Output of a DFT surrogate for known or invented materials

amorphous Ta₀.₆₈Al₀.₂Y₀.₁₂O₂.₁₈; ML-r2SCAN (remark: a learned potential made the glass); static dielectric constant 15.9
LaPd₅ contact to 6H-SiC(0001); ML-r2SCAN with HSE06 band edges (remark: this method failed a lab check); electron injection barrier 1.21 eV